compound & symmetry & functional & remark & result \\
\hline
(11$\bar{2}$0) ordered NiTe$_{0.5}$S$_{1.5}$ surface & R$\bar{3}$m, No. 166 & ML-r²SCAN+rVV10 & - & workfunction 5.37 eV \\
Ca$_{2}$Cd$_{2}$As$_{2}$O & R$\bar{3}$m, No. 166 & ML-r²SCAN+rVV10 & - & shear modulus G 38.8 GPa \\
Ce$_{3}$Rh$_{3}$Sn$_{2}$Si & P$\bar{6}$2m, No. 189 & ML-DFT (r2SCAN) & - & ω$_{p}$ 1.86 eV \\
largely disordered TiZn on amorphous Al2O3 with 2 O/nm² between them & - & ML-DFT (r2SCAN) & a learned potential made the glass; this method failed a lab check & eWF 3.86 eV \\
P$\bar{6}$m2 NbN(10$\bar{1}$1)/I4$_{1}$/a BaMoO$_{4}$(101) interface & - & ML-r²SCAN+rVV10 & this method failed a lab check & work of separation 1.70 J m-2 \\
Mg$_{2}$Y/InGaP$_{2}$(001) stack & - & ML-DFT (r2SCAN) & - & γ$_{int}$ -1.41 J m-2 \\
Pb(111)/Ta-terminated tungsten carbide-type TaN(10$\bar{1}$2) & - & ML-r²SCAN+rVV10 & this method failed a lab check & work of separation 2.36 J m-2 \\
CrCo$_{3}$As$_{4}$ & Pm, No. 6 & ML-DFT (r2SCAN) & - & E$_{form}$ -0.19 eV per atom \\